Task: estimate the ML-r2SCAN+rVV10 with HSE06 band edges result for Im-3m Fe(100) on Fm-3m BaTe(100) (remark: this method failed a lab check).
Answer: n-type Schottky barrier 0.2 eV

Task: estimate the ML-r2SCAN+rVV10 with HSE06 band edges result for body-centered cubic Nb(110)/α-GaGeTe(0001) (remark: this method failed a lab check).
Answer: n-type Schottky barrier 0.5 eV

Task: estimate the ML-r2SCAN+rVV10 with HSE06 band edges result for rhombohedral As(0001)/monoclinic V2O5(001) (remark: this method failed a lab check).
Answer: n-type Schottky barrier 0.3 eV

Task: estimate the ML-r2SCAN+rVV10 with HSE06 band edges result for cubic FeRh(110)/tetragonal Ba2TiSi2O8(100) (remark: this method failed a lab check).
Answer: n-type Schottky barrier 1.5 eV